A fitted model's guesses for materials that may not exist:

Crystal & Symmetry & System & Method & Result \\
\hline
BaCaSn2Ge2 & P-3m1 & (01-11) surface & ML-DFT (r2SCAN) & adsorption energy of O by r2SCAN -0.87 eV \\
Ti3N2 & R-3c & (11-26) surface & an ML model of the study of adsorption in HSE06+D4 (starting from r²SCAN's structures) & adsorption energy of CO by HSE06+D4 -3.56 eV \\
Ni$_{13}$Pd$_{2}$ & #2 & (011) surface plane & ML-DFT (r2SCAN) & adsorption energy of H by r2SCAN -0.58 eV \\
Ti$_{2}$BN & #166 & (10$\bar{1}$4) surface plane & an ML model of the study of adsorption in HSE06 (starting from r²SCAN's structures) & adsorption energy of S by HSE06 -2.42 eV \\